Machine-learning estimates, not calculations

I41/amd Mo2N(001) on Fm-3m NiO(100)
functional: estimated r2SCAN+rVV10
remark: this method failed a lab check: work of separation
work of separation per unit area: 3.05 J/m²

Pb(111) on top of TiSi2(010) (C54 type)
functional: estimated r2SCAN+rVV10
remark: this method has passed no lab check, and failed one on pairs that react
interface separation energy: 1.26 J/m²

I4/mmm MoSi2(110) on P4/mmm MnPt(110)
functional: estimated r2SCAN+rVV10
work of separation per unit area: 3.68 J/m²

P63/mmc La(0001) on P6/mmm YCo5(0001)
functional: estimated r2SCAN+rVV10
work of separation per unit area: 3.57 J/m²

trigonal Ba3MgNb2O9(11-20) covered by cubic HoRh(110)
functional: estimated r2SCAN+rVV10
remark: this method failed a lab check: work of separation
work of separation per unit area: 1.78 J/m²

tetragonal ZnSb2O6(100) covered by cubic LiI(100)
functional: estimated r2SCAN+rVV10
work of separation per unit area: 0.58 J/m²

cubic CaO(100) covered by cubic Nb3Ge(100)
functional: estimated r2SCAN+rVV10
remark: this method failed a lab check: work of separation
work of separation per unit area: 1.35 J/m²

cubic ZrMo2(100) covered by orthorhombic TiB(101)
functional: estimated r2SCAN+rVV10
work of separation per unit area: 4.53 J/m²

tetragonal PbClF(001) covered by hexagonal BaAg5(10-10)
functional: estimated r2SCAN+rVV10
remark: this method failed a lab check: work of separation
work of separation per unit area: 0.86 J/m²

hexagonal Pd2Si(0001) covered by hexagonal Nb2GaC(0001)
functional: estimated r2SCAN+rVV10
work of separation per unit area: 4.32 J/m²

Cu3Au(111) on LaB6(111) (calcium hexaboride structure)
functional: estimated r2SCAN+rVV10
remark: this method has passed no lab check, and failed one on pairs that react
interface separation energy: 1.72 J/m²

trigonal Co2AlSi2(0001) covered by hexagonal V2AlC(0001)
functional: estimated r2SCAN+rVV10
work of separation per unit area: 4.51 J/m²

tetragonal PdS(110) covered by orthorhombic Ca3SiO(100)
functional: estimated r2SCAN+rVV10
work of separation per unit area: 2.31 J/m²

Fd-3m LaNi2(110) on R-3c Ga2O3(01-12)
functional: estimated r2SCAN+rVV10
remark: this method failed a lab check: work of separation
work of separation per unit area: 2.47 J/m²

Pb(001) on KBr(001) (rock salt structure)
functional: estimated r2SCAN+rVV10
remark: this method failed a lab check: a work of adhesion's change between two substrates
interface separation energy: 0.27 J/m²

trigonal Ag2BaS2(10-11) covered by hexagonal ZrNi3(10-10)
functional: estimated r2SCAN+rVV10
remark: this method failed a lab check: work of separation
work of separation per unit area: 1.73 J/m²

tetragonal RbAgO(110) covered by GaSe(0001) [P63/mmc]
functional: estimated r2SCAN+rVV10
work of separation per unit area: 0.29 J/m²

cubic Co(110) covered by cubic ScAs(100)
functional: estimated r2SCAN+rVV10
work of separation per unit area: 2.26 J/m²

P6/mmm ThNi2(0001) on P63mc CdS(0001)A
functional: estimated r2SCAN+rVV10
remark: this method failed a lab check: work of separation
work of separation per unit area: 2.12 J/m²

Pm-3n Mo3Si(110) on F-43m VFeSb(110)
functional: estimated r2SCAN+rVV10
remark: this method failed a lab check: work of separation
work of separation per unit area: 4.2 J/m²

cubic TmIn3(100) covered by cubic ThN(100)
functional: estimated r2SCAN+rVV10
work of separation per unit area: 1.84 J/m²

Ce(001) on top of orthorhombic perovskite-structured SrSnO3(001)
functional: estimated r2SCAN+rVV10
remark: this method failed a lab check: a work of adhesion's change between two substrates
interface separation energy: 3.69 J/m²

monoclinic Ni3Sn4(20-1) covered by hexagonal PdTe(10-10)
functional: estimated r2SCAN+rVV10
work of separation per unit area: 1.29 J/m²

cubic Fe(110) covered by monoclinic Ni5Ge3(110)
functional: estimated r2SCAN+rVV10
work of separation per unit area: 3.54 J/m²